Surrogate-model predictions

Task: estimate the estimated r²SCAN+rVV10 result for hexagonal Ti2InN(0001) on top of rhombohedral RbErO2(0001) (remark: this method failed a lab check: work of separation).
Answer: W_sep 0.4 J m⁻²

Q: What does estimated r²SCAN+rVV10 give for trigonal Ta2C(10-10) on top of rhombohedral Sr2NBr(0001) (remark: this method failed a lab check: work of separation)?
A: The W_sep is 1 J m⁻².

Task: estimate the estimated r²SCAN+rVV10 result for cubic MgAg(100) on top of α-V3S(110).
Answer: W_sep 2.3 J m⁻²

Q: What does estimated r²SCAN+rVV10 give for I4/mcm Ta2Si(211) on P-6m2 WN(10-10)?
A: The W_sep is 3.1 J m⁻².

Q: What does estimated r²SCAN+rVV10 give for P6/mmm ScB2(11-20) on P63/mmc Ru(0001)?
A: The W_sep is 4.6 J m⁻².

Task: estimate the estimated r²SCAN+rVV10 result for L10 NbIr(101) on top of scheelite-type HfGeO4(001) (remark: this method failed a lab check: work of separation).
Answer: W_sep 2.1 J m⁻²

Q: What does estimated r²SCAN+rVV10 give for cubic Ca(100) on top of tetragonal Cr5B3(101)?
A: The W_sep is 2.6 J m⁻².

Q: What does estimated r²SCAN+rVV10 give for P63/mmc V2AlC(0001) on Cmcm Ca3VN3(001) (remark: this method failed a lab check: work of separation)?
A: The W_sep is 2.4 J m⁻².

Task: estimate the estimated r²SCAN+rVV10 result for α-MoGe2(001) on top of orthorhombic Ag3Sn(100).
Answer: W_sep 2.2 J m⁻²

Q: What does estimated r²SCAN+rVV10 give for orthorhombic GeS(100) on top of hexagonal CdS(11-20)?
A: The W_sep is 0.3 J m⁻².

Task: estimate the estimated r²SCAN+rVV10 result for fcc Au(100) on top of hexagonal Ti(0001).
Answer: W_sep 4.3 J m⁻²

Task: estimate the estimated r²SCAN+rVV10 result for Pm-3m ScPt(110) on Pnma CuSbS2(001) (remark: this method failed a lab check: work of separation).
Answer: W_sep 1.9 J m⁻²

Task: estimate the estimated r²SCAN+rVV10 result for cubic Ar(100) on top of monoclinic Al2O3(100).
Answer: W_sep 0.2 J m⁻²

Task: estimate the estimated r²SCAN+rVV10 result for the TiAl-ended Ti3AlN(111)/Pb(111) interface (remark: this method has passed no lab check, and failed one on pairs that react).
Answer: W_sep 2.1 J m⁻²

Q: What does estimated r²SCAN+rVV10 give for Fm-3m Ni(111) on I41md NbP(103)?
A: The W_sep is 3.7 J m⁻².

Q: What does estimated r²SCAN+rVV10 give for Pnnm NiSb2(010) on Fm-3m Ir(100)?
A: The W_sep is 2.9 J m⁻².

Task: estimate the estimated r²SCAN+rVV10 result for P4/mbm Nb3B2(100) on Fm-3m Al(111).
Answer: W_sep 3.8 J m⁻²

Task: estimate the estimated r²SCAN+rVV10 result for P-6m2 MoP(10-10) on Ccce AuSn4(010).
Answer: W_sep 1.5 J m⁻²

Task: estimate the estimated r²SCAN+rVV10 result for orthorhombic Pt2Ge3(100) on top of B2 PrMg(110).
Answer: W_sep 2.9 J m⁻²

Task: estimate the estimated r²SCAN+rVV10 result for orthorhombic Nb3B4(001) on top of trirutile MgSb2O6(100) (remark: this method failed a lab check: work of separation).
Answer: W_sep 3.8 J m⁻²

Task: estimate the estimated r²SCAN+rVV10 result for Cmcm ZrTe5(010) on C2/m Ni3Sn4(20-1).
Answer: W_sep 0.8 J m⁻²

Task: estimate the estimated r²SCAN+rVV10 result for I41/amd ScVO4(110) on Cmc21 Si2N2O(010).
Answer: W_sep 1.3 J m⁻²

Q: What does estimated r²SCAN+rVV10 give for P-3m1 Ta2C(10-10) on P4/mmm FePt(001)?
A: The W_sep is 6.4 J m⁻².

Task: estimate the estimated r²SCAN+rVV10 result for Pm-3n V3Sb(100) on Cmcm VB(010).
Answer: W_sep 5.2 J m⁻²

Task: estimate the estimated r²SCAN+rVV10 result for monoclinic ScAl3N4(010) [wurtzite (11-20)] on top of orthorhombic OsP2(010).
Answer: W_sep 2.2 J m⁻²

Task: estimate the estimated r²SCAN+rVV10 result for hexagonal PdTe(10-10) on top of hexagonal Ti2InN(0001).
Answer: W_sep 3.4 J m⁻²

Q: What does estimated r²SCAN+rVV10 give for trigonal Ag2F(10-10) on top of tetragonal ZnSnAs2(100) (remark: this method failed a lab check: work of separation)?
A: The W_sep is 1.5 J m⁻².

Q: What does estimated r²SCAN+rVV10 give for half-Heusler LiZnP(110) on top of cubic TiPtGe(110)?
A: The W_sep is 2.5 J m⁻².

Task: estimate the estimated r²SCAN+rVV10 result for Pm-3m TbHg(100) on I-42d SiO2(100) (remark: this method failed a lab check: work of separation).
Answer: W_sep 3.1 J m⁻²

Task: estimate the estimated r²SCAN+rVV10 result for the SrF2(111)/Ir(111) interface (remark: this method failed a lab check: a work of adhesion's change between two substrates).
Answer: W_sep 0.6 J m⁻²

Task: estimate the estimated r²SCAN+rVV10 result for C15 YRh2(100) on top of cubic HfN(100).
Answer: W_sep 2.8 J m⁻²

Task: estimate the estimated r²SCAN+rVV10 result for cubic AlAs(100) on top of orthorhombic ZnSb(100).
Answer: W_sep 1.6 J m⁻²